Machine-learning estimates for known or invented materials:

TbRbS$_{2}$ (space group No. 65), calculated at 300 K by ML-r2SCAN+rVV10 → percent 4-phonon contribution to τ⁻¹ of heat-carrying phonons 11
GaRu$_{2}$Sc (space group No. 225) by ML-r2SCAN meta-GGA → bulk modulus divided by modulus of rigidity 2.6